Rough figures, taken from calculations and perturbed at random

rock-salt magnesium monoxide, Ga dopant on a Mg site paired with a vacancy on the Mg sublattice
functional: approximate HSE06
association energy (Ga_Mg[+1] + V_Mg[+1] → (Ga_Mg-V_Mg)[+2], positive means attraction): -0.14 eV

monoclinic hafnium dioxide (space group P21/c), N dopant on an O site paired with a Si dopant on a Hf site
functional: approximate HSE06
remark: some electrons of N_O–Si_Hf(-2) may be the host's own
association energy (N_O[−1] + Si_Hf[−1] → (N_O-Si_Hf)[−2], positive means attraction): -0.52 eV

Cu2O (space group Pn-3m), Cl on O's site next to Mg on Cu's site
functional: approximate HSE06
remark: Cl_O–Mg_Cu can rearrange into a lower defect
association energy (Cl_O[+1] + Mg_Cu[+1] → (Cl_O-Mg_Cu)[+2], positive means attraction): -0.43 eV

HfZrO4 (space group Pc), Ta on Hf's site next to a vacancy of Zr, an ordered alloy
functional: approximate HSE06
remark: Ta_Hf–v_Zr can rearrange into a lower defect; v_Zr can rearrange into a lower defect
association energy (Ta_Hf[+1] + V_Zr[−4] → (Ta_Hf-V_Zr)[−3], positive means attraction): 1.26 eV